Estimates for ideal, clean interfaces

* Pnma HfSi(110) on P63/mmc Re(10-11): ML-estimated r2SCAN+rVV10 work of separation 4.46 J m-2
* Al-terminated aluminium diboride-structured AlB2(0001)–Be(0001) interface: ML-estimated r2SCAN+rVV10 (remark: this method has passed no lab check, and failed one on pairs that react) work of separation 2.42 J m-2
* AlSb(110) covered by BaPbO3(121): ML-estimated r2SCAN+rVV10 work of separation 2.74 J m-2
* Pa-3 PdAs2(100) on Fm-3m TaN(100): ML-estimated r2SCAN+rVV10 work of separation 1.98 J m-2
* LuIr2(110) covered by TiTc(100): ML-estimated r2SCAN+rVV10 work of separation 5.03 J m-2
* ZnF2(101) covered by Ba3W2O9(11-20): ML-estimated r2SCAN+rVV10 work of separation 0.81 J m-2
* 1T'-MoTe2(001) covered by Zr(10-10): ML-estimated r2SCAN+rVV10 work of separation 1.85 J m-2
* Sm(0001) covered by Nb3Si2(110): ML-estimated r2SCAN+rVV10 work of separation 3.4 J m-2
* AlSb(110) covered by SrBi2O4(100): ML-estimated r2SCAN+rVV10 work of separation 0.89 J m-2
* Ag(100) covered by TbTe(100): ML-estimated r2SCAN+rVV10 work of separation 1.25 J m-2
* rock salt-structured MgO(110)–Fe(110) interface: ML-estimated r2SCAN+rVV10 (remark: this method failed a lab check: a work of adhesion's change between two substrates) work of separation 2.11 J m-2
* TbZn(110) covered by Hf2Si(101): ML-estimated r2SCAN+rVV10 work of separation 2.75 J m-2
* Zr-terminated orthorhombic perovskite-structured SrZrO3(101)–Au(001) interface: ML-estimated r2SCAN+rVV10 (remark: this method failed a lab check: a work of adhesion's change between two substrates) work of separation 1.12 J m-2
* MnP-structured PtSi(011)–Au(001) interface: ML-estimated r2SCAN+rVV10 (remark: this method has passed no lab check, and failed one on pairs that react) work of separation 2.45 J m-2
* Mg3NF3(100) covered by δ-NbN(100): ML-estimated r2SCAN+rVV10 (remark: this method failed a lab check: work of separation) work of separation 0.82 J m-2
* ferroelectric orthorhombic ZrO2(100) covered by InTaO4(010): ML-estimated r2SCAN+rVV10 work of separation 2.67 J m-2
* Ni2B(110) covered by Re(10-10): ML-estimated r2SCAN+rVV10 work of separation 4.88 J m-2
* Bi2Te3(0001) covered by ZrSe3(001): ML-estimated r2SCAN+rVV10 work of separation 0.28 J m-2
* Pt2Si(101) covered by ScAl3(100): ML-estimated r2SCAN+rVV10 work of separation 3.17 J m-2
* Ti3O(10-11) covered by Nb3Pt(100): ML-estimated r2SCAN+rVV10 work of separation 4.43 J m-2
* Pa-3 PdSb2(110) on R-3m Y2C(0001): ML-estimated r2SCAN+rVV10 work of separation 2.62 J m-2
* Pm-3m MgAu(110) on P63/mcm Sc5Si3(10-10): ML-estimated r2SCAN+rVV10 work of separation 2.49 J m-2
* AlAs(110) covered by KHgF3(110): ML-estimated r2SCAN+rVV10 work of separation 2.04 J m-2
* Cu(110) covered by YbHg(111): ML-estimated r2SCAN+rVV10 work of separation 2.38 J m-2